Machine-learning estimates, not calculations

At the ML-predicted r2SCAN+rVV10 level, Ni(001) bonded to TaN-terminated ε-TaN-type TaN(112̄1) (remark: this method has passed no lab check, and failed one on pairs that react) shows an interfacial work of separation of 3.47 J m⁻². At the ML-predicted r2SCAN+rVV10 level, trigonal TiTe₂(0001) covered by cubic HfIr₃(100) shows an interfacial work of separation of 1.95 J m⁻². At the ML-predicted r2SCAN+rVV10 level, W(110) on LaGaO3(010) (orthorhombic perovskite structure) (remark: this method failed a lab check: a work of adhesion's change between two substrates) shows an interfacial work of separation of 2.88 J m⁻². At the ML-predicted r2SCAN+rVV10 level, Pnma GdScO3(001) on Pnma CaZrO3(001) shows an interfacial work of separation of 3.25 J m⁻².